Estimated by a model fitted to DFT

- GaN, Zr(i)^+3, wurtzite: estimated r2SCAN diffusion barrier 1.77 eV